Machine-learning estimates, not calculations

{"compound": "o-hafnium dioxide", "space_group": "Pca21", "system": "vacancy–Mo complex (VHf–MoHf)", "method": "ML-DFT-HSE06", "pairing energy (energy released on pairing) for (Mo_Hf–V_Hf)^{+1} from Mo_Hf^{+2} + V_Hf^{-1} [eV]": 0.78}